# A fitted model's guesses

ML-DFT-r2SCAN run on (0 0 1)-oriented monoclinic LuSbO4 surface in P2/c, from the bulk band edges finished: E_vac − E_VBM = 7.87 eV
ML-DFT-HSE06 run on (1 0 1)-oriented orthorhombic Ni2HfO5 surface in Pnnm, from the bulk band edges finished: E_vac − E_VBM = 7.37 eV
ML-DFT-r2SCAN run on (0 4 1)-oriented orthorhombic La2TiNbN5 surface in Cmc21, from the bulk band edges finished: E_vac − E_VBM = 3.83 eV
ML-DFT-r2SCAN run on ScVO4 in I41/amd, (101) surface, from the bulk band edges finished: E_vac − E_VBM = 6.89 eV
ML-DFT-r2SCAN run on (11-20)-oriented rhombohedral K2LiGaF6 surface in R-3m, from the bulk band edges finished: E_vac − E_VBM = 9.22 eV
ML-DFT-HSE06 run on (1 0 0)-oriented monoclinic La3GdLu2Ag6O12 surface in P21, from the bulk band edges finished: E_vac − E_VBM = 5.49 eV
ML-DFT-HSE06 run on (1 1 0)-oriented monoclinic RbAl2Cl7 surface in C2/c, from the bulk band edges finished: E_vac − E_VBM = 8.59 eV
ML-DFT-HSE06 run on BaBiH3 in P21/c, (111) surface, from the bulk band edges finished: E_vac − E_VBM = 3.93 eV
ML-DFT-HSE06 run on (1 0 1)-oriented triclinic InCrNbO7 surface in P-1, from the bulk band edges finished: E_vac − E_VBM = 9.08 eV
ML-DFT-HSE06 run on (3 2 1)-oriented cubic La2YAlO6 surface in P-43m, from the bulk band edges finished: E_vac − E_VBM = 6.04 eV
ML-DFT-r2SCAN run on (2 1 3)-oriented tetragonal Ra3TiO5 surface in I4/mcm, from the bulk band edges finished: E_vac − E_VBM = 2.71 eV
ML-DFT-r2SCAN run on (0 1 0)-oriented monoclinic TaAsO4 surface in Pc, from the bulk band edges finished: E_vac − E_VBM = 7.52 eV
ML-DFT-HSE06 run on (0 0 1)-oriented monoclinic CaHfZr3V2O14 surface in P21/m, from the bulk band edges finished: E_vac − E_VBM = 8.47 eV
ML-DFT-r2SCAN run on BaMnAsF in P4/nmm, (101) surface, from the bulk band edges finished: E_vac − E_VBM = 3.61 eV
ML-DFT-HSE06 run on (0 1 1)-oriented orthorhombic NaGe3P3 surface in Pmc21, from the bulk band edges finished: E_vac − E_VBM = 5.00 eV
ML-DFT-r2SCAN run on (1 0 0)-oriented monoclinic Cs2K4Mg2Al4O11 surface in C2/m, from the bulk band edges finished: E_vac − E_VBM = 3.50 eV
ML-DFT-HSE06 run on RbCrClF3 in P-1, (1-10) surface, from the bulk band edges finished: E_vac − E_VBM = 7.54 eV
ML-DFT-HSE06 run on (1 1 0)-oriented tetragonal AgBS2 surface in I-42d, from the bulk band edges finished: E_vac − E_VBM = 6.17 eV
ML-DFT-HSE06 run on (0 1 0)-oriented orthorhombic BaSi2O2N2 surface in Pbcn, from the bulk band edges finished: E_vac − E_VBM = 4.99 eV
ML-DFT-r2SCAN run on (0001)-oriented trigonal Ba10(PO4)6S surface in P-3, from the bulk band edges finished: E_vac − E_VBM = 3.68 eV
ML-DFT-HSE06 run on (0 0 1)-oriented triclinic Ho2Cu(SeO4)2(TeO3)2 surface in P-1, from the bulk band edges (remark: 4f levels left out) finished: E_vac − E_VBM = 8.08 eV
ML-r2SCAN+rVV10 run on (0001)-oriented hexagonal GaSe2 surface in P-6m2, from the bulk band edges finished: E_vac − E_VBM = 5.26 eV
ML-DFT-r2SCAN run on Ba2Co2Ni3Bi6S16 in C2/m, (30-1) surface, from the bulk band edges finished: E_vac − E_VBM = 5.02 eV
ML-DFT-HSE06 run on orthorhombic MgZrMo3O12 (magnesium zirconium molybdate) in Pna21, (0 1 0) surface, from the bulk band edges finished: E_vac − E_VBM = 10.63 eV